crystal & theory & interface dipole [eV] \\
\hline
cubic K$_2$PdCl$_6$ (111) on a hexagonal MoS$_2$ (0001) substrate & ML-r2SCAN+rVV10 & 0.26 \\
F-43m ZnS(110) on Fd-3m Ge(100) & ML-r2SCAN+rVV10 & 0.11 \\
Pmmn Cu3Al(100) on Fm-3m CaSe(100) & ML-r2SCAN+rVV10 & 1.59 \\
I4/mmm TiH2(101) on Fm-3m MgO(100) & ML-r2SCAN+rVV10 & 1.46 \\
orthorhombic PdSi (011) on a tetragonal La$_2$O$_2$Te (101) substrate & ML-r2SCAN+rVV10 & 2.74 \\
hexagonal NbSe$_2$ (0001) on a rhombohedral AlF$_3$ (10$\bar{1}$4) substrate & ML-r2SCAN+rVV10 & -0.28 \\
tetragonal VNi$_3$ (001) on a cubic InP (110) substrate & ML-r2SCAN+rVV10 & 0.28 \\
tetragonal MgAs$_4$ (103) on a SiO$_2$ (110) (I$\bar{4}$2d) substrate & ML-r2SCAN+rVV10 & -2.25 \\
cubic LaS (100) on a polar orthorhombic ZrO$_2$ (210) substrate & ML-r2SCAN+rVV10 & -0.76 \\
P4/mmm TiAlN2(001) [rock salt (100)] on R-3 Y6WO12(01-12) & ML-r2SCAN+rVV10 & -0.16 \\
tetragonal BaO$_2$ (001) on an orthorhombic LaGaO$_3$ (100) substrate & ML-r2SCAN+rVV10 & -0.77 \\
Fm-3m Pt(111) on Pm-3m Sr3BiN(110) & ML-r2SCAN+rVV10 & 3.96 \\
face-centered cubic Ac (111) on a tetragonal Tb$_2$O$_2$Te (102) substrate, coincidence cell 2 & ML-r2SCAN+rVV10 & 0.82 \\
hexagonal NbSi$_2$ (0001) on a tetragonal CuBSe$_2$ (110) substrate & ML-r2SCAN+rVV10 & -0.53 \\
P42/mnm TiO2(110) on I222 Ag2BaSnSe4(001) & ML-r2SCAN+rVV10 & 0.32 \\
P21/c BaO2H2(001) on P63/mmc MoSe2(0001) & ML-r2SCAN+rVV10 & -0.32 \\
3C-Ag (110) on a cubic SrTe (100) substrate & ML-r2SCAN+rVV10 & 1.12 \\
monoclinic ZrSe$_3$ (001) on a tetragonal Sr$_3$SiO$_5$ (110) substrate & ML-r2SCAN+rVV10 & 1.30 \\
P63mc InN(0001)A on I4/mmm Ca4P2O(101) & ML-r2SCAN+rVV10 & 1.51 \\
trigonal Ti$_3$O (10$\bar{1}$1) on a tetragonal AgGaS$_2$ (110) substrate & ML-r2SCAN+rVV10 & -1.46 \\
rhombohedral LaAlO$_3$ (01$\bar{1}$2) on a monoclinic La$_2$Si$_2$O$_7$ (011) substrate & ML-r2SCAN+rVV10 & 0.79 \\
SiO$_2$ (110) (I$\bar{4}$2d) on a trigonal La$_2$O$_2$Se (0001) substrate & ML-r2SCAN+rVV10 & 3.22 \\
tetragonal MgH$_2$ (110) on a hexagonal CuScO$_2$ (11$\bar{2}$0) substrate & ML-r2SCAN+rVV10 & 1.16 \\
tetragonal Ti$_2$N (110) on a trigonal Se (10$\bar{1}$0) substrate & ML-r2SCAN+rVV10 & -1.47 \\
monoclinic Cu$_2$GeS$_3$ (010) on a cubic BP (110) substrate & ML-r2SCAN+rVV10 & -0.28 \\
tetragonal Ba$_2$ZrO$_4$ (110) on a tetragonal BaHfN$_2$ (001) substrate & ML-r2SCAN+rVV10 & 1.11 \\
tetragonal Ca$_3$BN$_3$ (110) on a rhombohedral Bi$_2$Te$_2$Se (0001) substrate & ML-r2SCAN+rVV10 & -1.36 \\
orthorhombic InBr (010) on a vacancy-ordered double perovskite Cs$_2$ZrCl$_6$ (111) substrate & ML-r2SCAN+rVV10 & 0.30 \\
orthorhombic AlInN$_2$ (010) [wurtzite (10-10)] on a cubic SrO (100) substrate & ML-r2SCAN+rVV10 & 2.27 \\
cubic ScAl$_3$ (100) on a rhombohedral KNdS$_2$ (10$\bar{1}$4) substrate & ML-r2SCAN+rVV10 & 1.21 \\
hexagonal PdTe (10$\bar{1}$0) on a tetragonal WO$_3$ (001) substrate & ML-r2SCAN+rVV10 & -1.55 \\
Ibam SiS2(010) on R-3m RbTmO2(0001), fit 3 & ML-r2SCAN+rVV10 & 1.84 \\